Surrogate-model predictions

Crystal, Method, Remark, Work of separation W_sep [J/m^2]
Pbam Ru5Si3(100) deposited on Pmc21 AlGaN2(010) [wurtzite (10-10)], surrogate r²SCAN+rVV10, this method failed a lab check: work of separation, 2.75